Surrogate-model predictions

compound; symmetry; case; theory; remark; result
α-Al2O3; -; Fe_Al-N_i complex; ML-estimated HSE06; shallow levels aren't counted; +2/+1 charge-state transition energy above the VBM 1.39 eV
4H-SiC; P63mc; interstitial K next to interstitial Li; surrogate HSE06; -; binding energy (positive if they attract) (between neutral defects) 1.15 eV